Calculated results with some random noise added

monoclinic hafnia [P21/c, no. 14], complex formed by a vacancy on the O sublattice and Hf-site Mg | approximate HSE | binding energy (positive if they attract) (between neutral defects): 7.37 eV